Surrogate-model predictions

{"compound": "wurtzite BeO", "space_group": "#186", "system": "tungsten interstitial migration, charge state 0", "method": "ML-predicted hybrid DFT (HSE06)", "migration barrier [eV]": 1.78}
{"compound": "cubic Ca1 F2", "space_group": "#225", "system": "Y_Ca–K_i complex", "method": "ML-estimated hybrid DFT (HSE06)", "binding energy E_b (> 0 is attractive) for Y_Ca^{+1} + K_i^{+1} -> (Y_Ca-K_i)^{+2} [eV]": -0.36}
{"compound": "Si", "space_group": "Fd-3m", "system": "vanadium migration by the interstitial mechanism, diamond-cubic, charge +3", "method": "ML-predicted DFT (r2SCAN)", "migration barrier [eV]": 1.35}
{"compound": "orthorhombic Si2N2O", "space_group": "#36", "system": "tantalum interstitial migration, charge state 0", "method": "ML-predicted hybrid DFT (HSE06)", "migration barrier [eV]": 0.97}